LiSrBr3 (C2/c) by ML-r2SCAN+rVV10 → hole effective mass mp* 3.0 m0
monoclinic K3La2GdSe6 (C2/m) by ML-r2SCAN+rVV10 → formation energy from the elements -2.1 eV atom⁻¹